monoclinic U₂CaSrO₈ (space group #11) by ML-r²SCAN and HSE06 → static k value 16
C8H9Cl2NO4 (space group P-1), Te on Cl's site, in the growth that favours it most by ML-r²SCAN with HSE06 band edges (remark: further charges may be stable) → energy of defect formation with the Fermi level at the gap centre 2.0 eV
Rb3AgSn2Te2S (space group Cmcm), (110) surface by ML-r2SCAN → surface energy γ 0.2 J m-2
monoclinic Sc₄CN₃ (011) (space group #7) by ML-r2SCAN → surface energy γ 1.5 J m-2
a-Si₀.₉Al₀.₁O₀.₄₃N₁.₀₁ deposited on 4H-SiC by ML-r²SCAN with hybrid band edges (remark: a learned potential made the glass; this method failed a lab check) → conduction band offset (CBO, the insulator minus the semiconductor) 1.8 eV
cubic SiTe₂ (space group #199), N interstitial defect by an ML model of the study of a defect (r²SCAN+rVV10, against HSE06's band edges) (remark: further charges may be stable) → defect formation energy at mid-gap under the most favorable growth conditions 2.9 eV
cubic Ni₃AlMgBO₇ (space group #223) by ML-HSE06 → electronic part of the relative permittivity (εel) 3.7
amorphous Ga₃Si₄₈Sb₁₀Se₃₉ by ML-r²SCAN+D3 (remark: a learned potential made the glass) → estimated band gap excluding tail states 1.6 eV